Predictions of a model fitted to DFT (not first-principles results)

According to ML-DFT-r2SCAN, MgB₂C₂ (P-31m) (temp. 300 K) has a lattice component of thermal diffusivity of 19 mm²/s.
At the ML-DFT-r2SCAN level, Nd₅Ge₃O (Cmcm) shows an elastic stiffness constant C33 of 120 GPa.
At the ML-r²SCAN+U level, Lu5V2O12 (C2) (at 300 K) shows a frequency at 90% cumulative lattice thermal conductivity of 137 cm⁻¹.
According to ML-DFT-r2SCAN, ScLi₃As₂ (P3₁21) has a volume per atom of 17 Å³/atom.